Properties predicted by machine learning for known or invented materials

1. Rb2U3O20I4 [P-1]: ML-r2SCAN shifted to the HSE06 gap maximum theoretical PV efficiency for a 0.5-micrometer-thick absorber (direct absorption only) 0.1 %
2. ordered Ba0.5Ca0.5PaIn2O8 [P2_1]: ML-r2SCAN+rVV10 shifted to the HSE06 gap maximum theoretical PV efficiency for a 0.5-micrometer-thick absorber (direct absorption only) 0.4 %
3. CeSb7S12 [P2/c]: ML-r2SCAN+rVV10 shifted to the HSE06 gap maximum theoretical PV efficiency for a 0.5-micrometer-thick absorber (direct absorption only) 19.1 %
4. N5B4SrO4 [P2_1]: ML-r2SCAN+rVV10 shifted to the HSE06 gap maximum theoretical PV efficiency for a 0.5-micrometer-thick absorber (direct absorption only) 16.3 %